Output of a DFT surrogate (not calculations):

BaNiPtO in R3m; ML-r2SCAN+rVV10; predicted band-gap energy: 0.00 eV
Y4GaS3 (yttrium gallium sulfide) in Pm-3m, No. 221, neutral S vacancy (VS), sulfur-rich environment; ML-r²SCAN; formation energy: 5.09 eV